amorphous SiMgOxNy (Si:Mg = 71:29, O:N = 35:65); ML-r2SCAN+rVV10 (remark: a learned potential made the glass); elastic modulus: 177 GPa
AlCa₂ in Pnma, (010) surface plane; ML-DFT (PBEsol); work function φ: 3.09 eV
IrRhSrTa in P4/nmm; ML-r2SCAN meta-GGA; plasma frequency ωp: 3.64 eV
S₂Sn in P2₁/c, (100) surface plane; ML-r2SCAN+rVV10; ionization potential (IP): 6.82 eV
B₁₂Dy₃Ru₄Zn₈ in P4₂/nmc; ML-r2SCAN meta-GGA; B0: 174 GPa
LuOSr in Pmma; ML-DFT (PBEsol); electrical resistivity at 300 K: 28.4 micro-ohm cm
NiFe2Sn6 in P4bm; ML-r2SCAN meta-GGA; estimated band-gap energy: 0.00 eV
Cu2TiS4 in Imma; ML-r2SCAN meta-GGA (remark: without LO-TO splitting); highest phonon wavenumber at q = 0 (without LO–TO splitting): 395 cm⁻¹
K₃LiPa₂S₆ in C2/m; ML-r2SCAN+rVV10; formation enthalpy: -1.80 eV atom⁻¹
amorphous Ti44Hf29N15Ta12 oxide; ML-r2SCAN+rVV10 (remark: a learned potential made the glass); elastic modulus: 115 GPa
P4/mmm TiAl(110) on P63mc AlN(0001)B, fit 3; ML-r2SCAN+rVV10 with HSE06 band edges (remark: this method failed a lab check); Ec − EF at the interface: 2.02 eV
amorphous Ga₀.₆₃Ge₀.₃₇; ML-r2SCAN+D3 (remark: a learned potential made the glass); estimated band gap excluding tail states: 1.57 eV
DyCuO2 in P63/mmc; ML-r2SCAN meta-GGA (remark: without LO-TO splitting); highest phonon wavenumber at q = 0 (without LO–TO splitting): 729 cm⁻¹
BeS in F4̄3m, point defect P_S; ML-r2SCAN with HSE06 band edges (remark: further charges may be stable); transition level ε(0/-1) measured from the VBM: 1.61 eV
FOP in Pna2₁; ML-r2SCAN+rVV10; B0: 11.8 GPa
CaS (100) [Fm3̄m] on SrS₂ (001) [I4/mcm]; ML-r2SCAN+rVV10 with HSE06 band edges; valence band offset (CaS relative to SrS₂): 0.76 eV